ML-r²SCAN predicts that La$_{2}$Sc$_{2}$Ge (C2/c, no. 15) has an elastic constant (C44) of 26 GPa. ML-r²SCAN predicts that La$_{3}$Pd$_{4}$Ag$_{7}$ (C2/m, no. 12) has an elastic constant (C44) of 29 GPa.